Values estimated by a neural network for known or invented materials.

[ML-r²SCAN+rVV10] (10-2)-oriented YLa3S6 surface in P21/m: specific surface energy = 0.8 J m-2
[ML-r2SCAN] (11-20)-oriented Y15Co8Si10Sn surface in R-3m: specific surface energy = 1.4 J m-2